## AgCd2AlO4 (I-42m), N on O's site
ML-DD-RSH-CAM results
remark: further charges may be stable
(0/-) CTL above the VBM: 2.22 eV

## Mg2BaAs (F-43m)
ML-r2SCAN+rVV10, from the Fermi surface results
average plasma frequency ωp: 3.10 eV

## Ba2AlBiTe5 (Pcca)
ML-r2SCAN+rVV10 results
electron band mass: 0.46 m_e

## ZnMoF6 (R-3), (10-14) face, from the bulk band edges
ML-r2SCAN+U results
IP: 7.84 eV

## Sb13Os3Br16 (P-6)
ML-r2SCAN+rVV10 results
E_f: -0.42 eV/atom

## Sr2SnSiP4 (I-4), V_Sn, optimal growth conditions for forming the defect
ML-r2SCAN with HSE06 band edges results
remark: further charges may be stable
formation energy (EF = Eg/2): 1.93 eV

## amorphous 82.3GeO2–13.5TiO2–4.2Sc2O3 (mol%)
an ML model of a learned potential results
density: 3.33 g/cm³

## amorphous 78SiO2–13BaO–9CaO (mol%)
ML-r²SCAN results
remark: a learned potential made the glass
dielectric constant κ (static): 6.23

## BaKAuF6 (C2)
ML-r²SCAN results
static dielectric constant κ: 6.26

## HfSnO4 (Cmmm), Li_i
ML-DD-RSH-CAM results
remark: further charges may be stable
(+/0) CTL above the VBM: 5.33 eV

## Na2UF8 (I4/mmm), Na vacancy
ML-r2SCAN with HSE06 band edges results
remark: further charges may be stable
(0/-) CTL above the VBM: 1.66 eV

## CrCl3(0001) (R-3)/MoO3(100) (Pnma) heterostructure, coincidence cell 2
ML-r2SCAN+rVV10 with HSE06 band edges results
ΔEv (CrCl3 relative to MoO3): 1.24 eV

## ScI3 (2L)
ML-r2SCAN+rVV10 results
remark: this method failed a lab check
reversible work of separation per unit interface area: 0.188 J m⁻²

## Y3La2Se (P-3m1), (01-12) face
ML-RPBE results
E_ads(N) from RPBE: -2.91 eV

## BaIr2Zr2 (I4/mmm)
ML-r²SCAN results
intrinsic resistivity at 300 K: 39.0 μΩ cm

## Ac2BN3 (P21)
ML-r²SCAN results
estimated VBM–CBM gap: 1.57 eV